Surrogate-model predictions

tetragonal BaWO<sub>4</sub> (001) on a rhombohedral CaCN<sub>2</sub> (01-12) substrate was studied in surrogate r²SCAN+rVV10, where its work of separation equals 0.68 J/m².
Within surrogate r²SCAN+rVV10, hexagonal NbN (10-11) on a tetragonal SrGa<sub>4</sub> (101) substrate is found to have a work of separation of 2.66 J/m².
the Ca (111)–C49-structured TiSi<sub>2</sub> (111) interface was studied in surrogate r²SCAN+rVV10 (remark: this method has passed no lab check, and failed one on pairs that react), where its work of separation equals 2.25 J/m².
tetragonal Nb<sub>4</sub>O<sub>5</sub> (101) on an orthorhombic CuTe (001) substrate was studied in surrogate r²SCAN+rVV10, where its work of separation equals 1.33 J/m².
R3m NiS(02-21) on Fm-3m Co2FeSi(111) was studied in surrogate r²SCAN+rVV10, where its work of separation equals 3.32 J/m².
P4/nmm CaHBr(001) on Fm-3m BaO(100) was studied in surrogate r²SCAN+rVV10, where its work of separation equals 0.28 J/m².
Within surrogate r²SCAN+rVV10, Fm-3m PaN(100) on Fd-3m Si(100) (remark: this method failed a lab check: work of separation) is found to have a work of separation of 1.99 J/m².
the Ca (001)–Li<sub>2</sub>SiO<sub>3</sub> (100) interface was studied in surrogate r²SCAN+rVV10 (remark: this method failed a lab check: a work of adhesion's change between two substrates), where its work of separation equals 0.56 J/m².
Within surrogate r²SCAN+rVV10, pyrochlore Lu<sub>2</sub>Sn<sub>2</sub>O<sub>7</sub> (110) on a cubic Rb<sub>2</sub>PbCl<sub>6</sub> (110) substrate is found to have a work of separation of 0.39 J/m².
Within surrogate r²SCAN+rVV10, Sr(111) on LiF(001) (rock salt structure) (remark: this method failed a lab check: a work of adhesion's change between two substrates) is found to have a work of separation of 0.24 J/m².
Within surrogate r²SCAN+rVV10, delafossite PtCoO<sub>2</sub> (0001) on an orthorhombic CdP<sub>2</sub> (110) substrate (remark: this method failed a lab check: work of separation) is found to have a work of separation of 3.6 J/m².
Within surrogate r²SCAN+rVV10, zinc-blende AgI (100) on a tetragonal Rb<sub>2</sub>HgO<sub>2</sub> (001) substrate is found to have a work of separation of 0.27 J/m².